{"formula": "TaGe4N7", "sg": "F-43m, #216", "case": "(110)-oriented surface", "xc": "ML-r2SCAN", "ionization potential [eV]": 5.8}
{"formula": "amorphous As49S41Se10", "xc": "an ML model of a learned potential", "volumetric mass density [g/cc]": 3.4}
{"formula": "melt-quenched amorphous Al0.91Y0.09O1.5", "xc": "ML-r2SCAN+rVV10", "remark": "a learned potential made the glass", "per-atom formation energy [eV per atom]": -3.3}
{"formula": "melt-quenched amorphous La0.55In0.28Si0.11B0.06OxNy (N/(N+O) = 0.17)", "xc": "ML-r2SCAN+rVV10", "remark": "a learned potential made the glass", "E [GPa]": 79}
{"formula": "orthorhombic Sr2Ge(001)/tetragonal GeO2(100) stack", "xc": "ML-r2SCAN+rVV10 with HSE06 band edges", "ΔEv (Sr2Ge relative to GeO2) [eV]": 3.8}
{"formula": "Bi2TeSe2", "sg": "R-3m, #166", "case": "(01-15)-oriented surface", "xc": "ML-r2SCAN+rVV10", "ionization potential [eV]": 5.3}
{"formula": "PtAl3", "sg": "I4/mmm, #139", "xc": "ML-r2SCAN", "enthalpy of formation [eV per atom]": -0.6}
{"formula": "amorphous Ti0.5Zr0.5O1.45N0.36 on monolayer WSe2", "xc": "ML-r2SCAN with hybrid band edges", "remark": "a learned potential made the glass; this method failed a lab check", "conduction-edge offset (Ti0.5Zr0.5O1.45N0.36 minus WSe2) [eV]": 0.1}
{"formula": "rhombohedral ZnPtF6(01-12)/half-Heusler LiAlGe(110) stack", "xc": "ML-r2SCAN+rVV10 with HSE06 band edges", "ΔEv (ZnPtF6 relative to LiAlGe) [eV]": -3.3}
{"formula": "largely disordered Hf3Pb on amorphous HfO2 with 2 O/nm² between them", "xc": "ML-r2SCAN", "remark": "a learned potential made the glass", "unrelaxed work of separation [J/m2]": 3.6}
{"formula": "UFeGa5", "sg": "P4/mmm, #123", "case": "(001)-oriented surface", "xc": "ML-r2SCAN", "workfunction [eV]": 4.1}
{"formula": "In(101) bonded to BaO-terminated cubic perovskite-type BaSnO3(001)", "xc": "ML-r2SCAN+rVV10", "remark": "this method failed a lab check", "W_sep [J/m2]": 0.6}
{"formula": "amorphous Si74Ca22Al4 oxynitride with 31% N", "xc": "ML-r2SCAN", "remark": "a learned potential made the glass", "total dielectric constant (electronic + ionic)": 8}
{"formula": "Ca10(O2)(AsO4)6", "sg": "P-3, #147", "case": "V_{Ca}[0], calcium chemical potential at its upper limit", "xc": "ML-r2SCAN", "formation energy [eV]": 9.5}
{"formula": "SiO2 with a crystalline Nb3MoC4 metal gate", "xc": "ML-r2SCAN", "remark": "a learned potential made the glass", "unrelaxed work of separation [J/m2]": 0.7}
{"formula": "B2AsN", "sg": "I-42d, #122", "case": "(110)-oriented surface, from the bulk band edges", "xc": "ML-HSE06", "ionization potential [eV]": 5.5}
{"formula": "RhTe2/single-layer ZrNCl", "xc": "ML-r2SCAN+rVV10", "unrelaxed work of separation W_sep [J/m2]": 0.2}
{"formula": "La3SbO7", "sg": "Cmcm, #63", "xc": "ML-r2SCAN", "remark": "without LO-TO splitting", "ω_max(Γ) [cm⁻¹]": 728}
{"formula": "Th2Mn2C3", "sg": "C2/m, #12", "xc": "ML-r2SCAN", "intrinsic resistivity at 300 K [μΩ cm]": 74}
{"formula": "NaBe3O2(BO3)", "sg": "P2_1, #4", "xc": "ML-r2SCAN", "compression modulus [GPa]": 136}
{"formula": "CoIrZnGe", "sg": "F-43m, #216", "case": "(311)-oriented surface", "xc": "ML-RPBE", "RPBE-calculated sulfur adsorption energy ΔE_S* [eV]": -1.3}
{"formula": "HgTaS2", "sg": "P6_3/mmc, #194", "xc": "ML-r2SCAN", "Drude plasma frequency [eV]": 3.4}
{"formula": "InAs–Hg0.1875Cd0.3125Mg0.5S0.3125Se0.6875 heterointerface, coherently strained to (001)-oriented InP", "xc": "ML-HSE06+SOC", "remark": "this method failed a lab check", "ΔEc (Hg0.1875Cd0.3125Mg0.5S0.3125Se0.6875 relative to InAs) [eV]": 0.4}
{"formula": "BaLaGaTiO6", "sg": "P2_1/m, #11", "xc": "ML-r2SCAN", "remark": "without LO-TO splitting", "ω_max(Γ) [cm⁻¹]": 770}
{"formula": "SbTeAs3Se8", "sg": "P2_1, #4", "case": "(011)-oriented surface, from the bulk band edges", "xc": "ML-HSE06", "ionization potential [eV]": 5.7}
{"formula": "Ca5YPt6", "sg": "Immm, #71", "xc": "ML-r2SCAN", "Drude plasma frequency [eV]": 4.9}
{"formula": "La3Rh4Sb4", "sg": "Immm", "case": "(001) surface", "xc": "an ML model of the study of adsorption in HSE06 (starting from r2SCAN's structures)", "HSE06-calculated sulfur adsorption energy ΔE_S [eV]": -2.2}
{"formula": "Cu2Ga3HgSe2S2", "sg": "I-4m2", "xc": "ML-r2SCAN", "compression modulus [GPa]": 68}
{"formula": "ZrTa2B4Bi2", "sg": "Immm, #71", "xc": "ML-r2SCAN", "shear modulus [GPa]": 41}
{"formula": "Cs2NdScTe4", "sg": "Pmma, #51", "xc": "ML-r2SCAN", "optical permittivity ε_opt": 6.2}
{"formula": "WS3O12", "sg": "P2, #3", "xc": "ML-r2SCAN", "enthalpy of formation [eV per atom]": -1.5}
{"formula": "BiOCl", "sg": "P4/nmm", "xc": "ML-r2SCAN+rVV10", "compression modulus [GPa]": 63}